Estimated by a model fitted to DFT

{"compound": "BN", "space_group": "F-43m", "system": "Ru migration by the interstitial mechanism, zinc-blende, charge 0", "method": "ML-predicted DFT-r2SCAN", "migration barrier [eV]": 1.4}
{"compound": "sinoite (disilicon dinitride oxide)", "system": "As-C pair (AsO–CN)", "method": "ML-DFT-HSE06", "binding energy for As_O⁰ + C_N⁰ ⇌ (As_O-C_N)⁰ (positive if bound) [eV]": 0.73}
{"compound": "hexagonal beryllium monoxide", "space_group": "P6₃mc", "system": "As hopping between interstitial positions, wurtzite, q=0", "method": "ML-predicted DFT-r2SCAN", "migration barrier [eV]": 1.15}
{"compound": "CuAu-I ordered InGaAs2", "space_group": "P-4m2", "system": "Be on Ga's site next to Sr on In's site, an ordered alloy", "method": "surrogate DFT-HSE06", "binding energy for Be_Ga⁻ + Sr_In⁻ + 2 h⁺ ⇌ (Be_Ga-Sr_In)⁰ (positive if bound) [eV]": 0.13}
{"compound": "hexagonal lanthanum sesquioxide", "space_group": "P-3m1", "system": "As-Se pair (AsO–SeO)", "method": "estimated DFT-HSE06", "binding energy for As_O⁺ + Se_O⁰ ⇌ (As_O-Se_O)⁺ (positive if bound) [eV]": 1.1}
{"compound": "wurtzite aluminium nitride", "system": "Li-Ni pair (LiAl–NiAl)", "method": "ML-estimated DFT-HSE06", "binding energy for Li_Al⁻ + Ni_Al⁰ ⇌ (Li_Al-Ni_Al)⁻ (positive if bound) [eV]": 0.44}
{"compound": "beta-trisilicon tetranitride", "space_group": "P6₃/m", "system": "Al-C pair (Al_Si–Cᵢ)", "method": "ML-estimated DFT-HSE06", "binding energy for EF = Ev + Eg/2 (positive if bound) [eV]": 0.29}
{"compound": "beta-gallium sesquioxide", "system": "La-Li pair (LaGa–LiGa)", "method": "ML-DFT-HSE06", "remark": "shallow levels aren't counted", "(-/2-) level relative to the valence band maximum [eV]": 1.92}